ML-r2SCAN + spin-orbit coupling gives BaNb₂O₄ (No. 57) a valence-band spin-splitting coefficient α of 0.0000 eV Å.
ML-r2SCAN gives La₂IrAu₃In₄ (No. 115) a reflectivity for light of wavelength 633 nm of 56.5 %.